ErInGe (C2/m) by ML-DFT-r2SCAN → second-order elastic constant C44 45.3 GPa
Cs3Cu4GeSO12 (P1) by ML-r2SCAN+U → second-order elastic constant C44 15.2 GPa
Ni4Au (I4/m) by ML-DFT-r2SCAN → second-order elastic constant C44 103.2 GPa
La3Ni2Al4 (C2/m) by ML-DFT-r2SCAN → second-order elastic constant C44 39.5 GPa
PtRuTe4 (P21/c) by ML-DFT-r2SCAN → second-order elastic constant C44 63.5 GPa
Cu2GaAl2 (R-3m) by ML-DFT-r2SCAN → second-order elastic constant C44 59.5 GPa
PbZnO3 (R3c) by ML-DFT-r2SCAN → second-order elastic constant C44 52.9 GPa
Sr2CaAuN (P4/mmm) by ML-DFT-r2SCAN → second-order elastic constant C44 24.9 GPa
Bi2Te (P-3m1) by ML-r2SCAN+rVV10 → second-order elastic constant C44 26.1 GPa
LaPoGePbO8 (C2/m) by ML-DFT-r2SCAN → second-order elastic constant C44 50.6 GPa
BiCd4O3 (I4/mmm) by ML-r2SCAN+rVV10 → second-order elastic constant C44 22.9 GPa
Tb2Tc3Ga (R-3m) by ML-DFT-r2SCAN → second-order elastic constant C44 41.9 GPa